{"formula": "hexagonal Al₃IrY₃Ge₂", "sg": "P6̄2m", "xc": "ML-r²SCAN", "room-temperature resistivity [μΩ-cm]": 42.5}
{"formula": "tetragonal Ir₂La₃Ge₄", "sg": "I4̄m2", "xc": "ML-r²SCAN", "ΔH_f [eV per atom]": -0.90}
{"formula": "orthorhombic CuPaKGeSi₂", "sg": "Fmmm", "xc": "ML-r²SCAN", "Drude plasma energy ħΩ_p [eV]": 1.49}
{"formula": "monoclinic Rh₂Ge₂O₇", "sg": "P2₁/c", "xc": "ML-r²SCAN", "remark": "without LO-TO splitting", "maximum zone-center phonon frequency (no LO-TO splitting) [cm-1]": 904}
{"formula": "GaN(110) [F4̄3m]/PdS(110) [P4₂/m] interface, coincidence cell 2", "xc": "ML-r2SCAN+rVV10", "remark": "this method failed a lab check", "work of separation W_sep [J/m2]": 1.09}
{"formula": "monoclinic Sr(VO)₂(PO₄)₂·4H₂O", "sg": "Cc", "xc": "ML-r2SCAN+U", "ΔH_f [eV per atom]": -2.03}
{"formula": "orthorhombic Pd₃Y₅Ge₆(102) slab", "sg": "Amm2", "xc": "ML-r²SCAN", "E_surf [J/m2]": 1.21}
{"formula": "Y3Si2Te15", "sg": "Immm", "xc": "ML-r2SCAN+rVV10", "shear modulus of elasticity [GPa]": 15.0}
{"formula": "AlN(0001̄) contacted by ScH₂", "xc": "ML-r2SCAN with HSE06 band edges", "remark": "this method failed a lab check", "Schottky barrier to the conduction band [eV]": 2.23}
{"formula": "Pmmn CuTe(001) on P4/nmm BaHfN2(001)", "xc": "ML-r2SCAN+rVV10 with HSE06 band edges", "remark": "this method failed a lab check", "Schottky barrier to the conduction band [eV]": 1.83}
{"formula": "a-SiHfOxNy (Si:Hf = 73:27, O:N = 50:50)", "xc": "ML-r²SCAN", "remark": "a learned potential made the glass", "static dielectric constant": 9.8}
{"formula": "rhombohedral C₃₀H₄₁KO₆Te", "sg": "R3m", "xc": "ML-r2SCAN+rVV10", "predicted E_gap [eV]": 3.76}
{"formula": "Fm-3m LaP(100) on P212121 BaSiO3(001)", "xc": "ML-r2SCAN+rVV10 with HSE06 band edges", "barrier height for holes going from LaP to BaSiO₃ [eV]": 4.00}
{"formula": "orthorhombic AlGaCdAs₂Se", "sg": "Pmn2₁", "xc": "ML-HSE", "predicted E_gap [eV]": 1.61}
{"formula": "triclinic Mo₂CuBiO₈", "sg": "P1", "xc": "ML-r²SCAN", "ε(0)": 45.3}
{"formula": "SrMnZn2WO8", "sg": "Cc", "xc": "ML-HSE", "ion-clamped dielectric constant": 4.75}